These calculated values have been blurred a little, so none is exact

crystal & symmetry & system & method & pair binding energy (positive = bound) for Fermi level at the conduction band minimum [eV] \\
\hline
wurtzite GaN & P6$_{3}$mc & As–As defect pair (AsN–AsN) & approximate hybrid DFT (HSE06) & 0.27 \\